Estimated by a model fitted to DFT

| Formula | Case | Method | Result |
|---|---|---|---|
| 4H-SiC | aluminum atom occupying a silicon lattice site neighboring a fluorine interstitial defect | ML-HSE | pairing energy (neutral pair from neutral constituents, positive = bound) 2.75 eV |
| baddeleyite-type HfO2 | aluminum atom occupying a hafnium lattice site neighboring a manganese atom occupying a hafnium lattice site | surrogate HSE | pairing energy ((Al_Hf–Mn_Hf)²⁻ from Al_Hf⁻ + Mn_Hf⁻, positive = bound) 0.1 eV |